None of the values below was calculated or measured; each is a machine-learned estimate of what the named method would yield. Some random noise has been added.

The work of adhesion (energy per area to part the interface into relaxed surfaces, leaving the impurity where the energy is lower) for an interface holding 0.50 ML of C between TiN(001) and ζ-Fe2N-type Mo2C(111) (remark: this method has passed no lab check, and failed one on pairs that react), according to surrogate r2SCAN+rVV10, is 1.6 J/m2.
Evaluating the binding energy (separated minus paired, all defects neutral) for an extra Li atom between lattice sites adjacent to the Ru_Mo substitutional defect in MoS2 (P63/mmc) with surrogate HSE06 gives about 0.8 eV.
For the nearest-neighbour configuration of the Li_Hf substitutional defect and an extra Cu atom between lattice sites in HfZrO4 (remark: all defects neutral), the surrogate HSE06 defect-pair binding energy is 6.0 eV.
Surrogate HSE06 pair stabilization energy (energy saved by combining two neutral defects into a neutral complex) for Bi substituting for O directly beside C occupying one In site in bixbyite In2O3: 3.1 eV.
The interface segregation energy (lowest-energy interface site minus semiconductor bulk site) that surrogate r2SCAN assigns to the amorphous Mg0.8Al0.2O1.1/Si(001) heterointerface hosting one Zn atom in an interstitial position (remark: an idealized interface; a learned potential made the glass) is about -0.3 eV.
With surrogate r2SCAN, the best-site segregation energy (interface minus semiconductor interior) for interstitial Fe sitting between the Ni5Ga3 film and the Si(111) surface (remark: an idealized interface) is -1.93 eV.
Evaluating the pairing energy (isolated neutral defects minus neutral pair, positive if bound) for one Pt atom in place of a host Ge atom and a single Be atom replacing Ge side by side in SiGe, ordered as zinc blende (the real alloy is random) with surrogate HSE06 gives about 0.0 eV.
The best-site segregation energy for one Ag atom in an interstitial position at the interface between amorphous Al2Mg2O5 and Si(001) (remark: an idealized interface; a learned potential made the glass), according to surrogate r2SCAN, is about -1.40 eV.
Result for the Na_i defect and interstitial Mn in adjacent positions in the zinc-blende GaSb lattice (remark: all defects neutral), surrogate HSE06 level, defect-defect binding energy: about 1.33 eV.
Method: surrogate r2SCAN+rVV10; property: impurity-modified work of separation; structure: rhombohedral trifluoride-type AlF3(01-12) coated with TiN(001), with F at 0.30 monolayer coverage at the boundary (remark: this method failed a lab check: a work of adhesion's change between two substrates); value: 1.0 J/m².
The predicted binding energy for the Pt interstitial with As substituting for Y as its nearest neighbour in Y2O3 (remark: all defects neutral), using surrogate HSE06, is 2.67 eV.
Estimated interfacial segregation energy for the Mn interstitial located at the Si(110)/NbPt2 boundary (remark: an idealized interface) (surrogate r2SCAN): -1.48 eV.
We consider Sn substituting for Ge and one La atom in place of a host Ge atom on neighbouring sites in SiGe (remark: all defects neutral), for which the surrogate HSE06 defect-defect binding energy is 0.5 eV.
With exchange and correlation described by surrogate r2SCAN+rVV10, the separation energy per unit area (after relaxation, impurity kept on the side that minimizes the energy) for Re(0001) deposited over B at 13.5 atoms per nm² on ZrO2(-111) (baddeleyite structure) (remark: this method failed a lab check: a work of adhesion's change between two substrates) is 1.66 J/m².
For the nearest-neighbour configuration of the P_Zn substitutional defect and one Ta atom in an interstitial position in wurtzite ZnO, we find the surrogate HSE06 binding energy (neutral pair relative to its separate neutral parts, positive if bound) to be 2.5 eV.
Turning to a single B atom replacing Si at the ScPd2Ga (relaxed from COD 1523491)/Si(001) interface (remark: an idealized interface), the surrogate r2SCAN best-site segregation energy amounts to -1.1 eV.
